{"formula": "Mg2Ga2S5", "sg": "P21", "xc": "ML-HSE06", "electronic part of the relative permittivity (εel)": 4.44}
{"formula": "MgCd2S3", "sg": "Cmc21", "xc": "ML-r2SCAN", "r2SCAN electronic dielectric constant": 4.75}
{"formula": "Ba4PdNbO8", "sg": "Cmmm", "xc": "ML-r²SCAN and HSE06", "electronic part of the relative permittivity (εel)": 4.75}
{"formula": "Bi2ThO4I2", "sg": "I4/mmm", "xc": "ML-r²SCAN and r²SCAN+rVV10", "electronic part of the relative permittivity (εel)": 6.37}
{"formula": "Na2PuSe3", "sg": "C2/m", "xc": "ML-r2SCAN", "r2SCAN electronic dielectric constant": 7.06}
{"formula": "BaHfTa2O8", "sg": "C2/c", "xc": "ML-HSE06", "electronic part of the relative permittivity (εel)": 3.85}
{"formula": "elpasolite K2NaCoF6", "xc": "ML-HSE06", "electronic part of the relative permittivity (εel)": 2.14}
{"formula": "Mg2Ge", "sg": "Fm-3m", "xc": "ML-HSEsol", "electronic part of the relative permittivity (εel)": 13.1}
{"formula": "NaCa2IO6", "sg": "Fm-3m", "xc": "ML-r2SCAN", "electronic part of the relative permittivity (εel)": 3.19}
{"formula": "BaNaSbTeI4", "sg": "P-1", "xc": "ML-HSE06", "electronic part of the relative permittivity (εel)": 5.23}
{"formula": "Ca3InGaP4", "sg": "P-4", "xc": "ML-r2SCAN", "r2SCAN electronic dielectric constant": 8.6}
{"formula": "Mg2CdBe2S5", "sg": "Cm", "xc": "ML-r2SCAN", "r2SCAN electronic dielectric constant": 4.57}
{"formula": "SnAg2Se2", "sg": "Imm2", "xc": "ML-HSE06", "electronic part of the relative permittivity (εel)": 11.1}
{"formula": "Sc3La5O12", "sg": "C2/c", "xc": "ML-HSE06, on the structure from r²SCAN", "ion-clamped dielectric constant from the HSE06 hybrid functional": 3.98}
{"formula": "C15H15NO3S", "sg": "P-1", "xc": "ML-HSE06", "electronic part of the relative permittivity (εel)": 2.85}
{"formula": "NaTaO3", "sg": "R3c", "xc": "ML-HSE06", "electronic part of the relative permittivity (εel)": 4.24}